WAlSr3N5 (space group No. 38); ML-HSE06; predicted band gap 2.6 eV
Ca5Ge3 on BAs(110); ML-r2SCAN with HSE06 band edges (remark: this method failed a lab check); electron barrier 1.5 eV
VSrNaO4 (space group No. 169); ML-r2SCAN; predicted band gap 4.4 eV
CdAl2Br8 (space group C2/m); ML-r2SCAN+rVV10; formation energy -1.2 eV/atom